Machine-learning estimates, not calculations

Task: estimate the surrogate HSE06 result for I migration by the interstitial mechanism in MgO in Fm-3m (rock-salt, charge -1).
Answer: migration barrier 1.08 eV

Task: estimate the estimated r2SCAN result for vacancy-assisted diffusion of substitutional C on As sites in GaAs (+2 charge state).
Answer: migration barrier 2.3 eV

Task: estimate the estimated HSE06 result for an Al atom occupying a Ga lattice site paired with an Y atom occupying a Ga lattice site in GaN.
Answer: binding energy of the complex for Al_Ga^{0} + Y_Ga^{0} ⇌ (Al_Ga–Y_Ga)^{0} (positive = bound) 0.03 eV

Q: What does ML-estimated HSE06 give for a Na atom occupying a Ga lattice site paired with a Te atom occupying an O lattice site in InGaZnO4 in P2/m (an ordered alloy) (remark: shallow levels aren't counted)?
A: The trap level E_t − E_v (-1/-2) is 2.14 eV.

Task: estimate the estimated HSE06 result for a Li atom occupying a Ga lattice site paired with a Cu interstitial in beta-Ga2O3.
Answer: binding energy of the complex for Li_Ga^{-2} + Cu_i^{+2} ⇌ (Li_Ga–Cu_i)^{0} (positive = bound) 2.83 eV

Q: What does ML-estimated HSE06 give for an Ag atom occupying a La lattice site paired with a Sc atom occupying a La lattice site in rhombohedral LaAlO3 (remark: shallow levels aren't counted)?
A: The trap level E_t − E_v (+1/0) is 0.42 eV.

Task: estimate the ML-HSE06 result for an As atom occupying a Hf lattice site paired with a S atom occupying an O lattice site in monoclinic HfO2.
Answer: binding energy of the complex for As_Hf^{+1} + S_O^{+6} ⇌ (As_Hf–S_O)^{+7} (positive = bound) -0.25 eV

Task: estimate the ML-estimated HSE06 result for N on Ge's site next to Zn on Si's site in zinc-blende SiGe in F-43m (an ordered alloy).
Answer: binding energy of the complex for N_Ge^{+1} + Zn_Si^{-2} ⇌ (N_Ge–Zn_Si)^{-1} (positive = bound) 1.71 eV

Task: estimate the ML-HSE06 result for a P atom occupying a Se lattice site paired with a Fe interstitial in 2H-WSe2 in P63/mmc.
Answer: binding energy of the complex for P_Se^{-1} + Fe_i^{+2} ⇌ (P_Se–Fe_i)^{+1} (positive = bound) 1.17 eV

Q: What does ML-predicted HSE06 give for a Ca atom occupying a Zn lattice site paired with a Ni atom occupying a Zn lattice site in ZnSe (remark: shallow levels aren't counted)?
A: The trap level E_t − E_v (+1/0) is 0.02 eV.

Q: What does surrogate HSE06 give for a F atom occupying a C lattice site paired with a Cu interstitial in 4H-SiC (remark: shallow levels aren't counted)?
A: The trap level E_t − E_v (0/-1) is 2.94 eV.

Task: estimate the surrogate r2SCAN result for Mn migration by the interstitial mechanism in InP in F-43m (zinc-blende, charge 0).
Answer: migration barrier 0.63 eV